At the ML-r²SCAN level, Ba2Pt4GeAs3 (P-4m2) shows a maximum ρλ over the transport axes of 42 ×10⁻¹⁶ Ω m².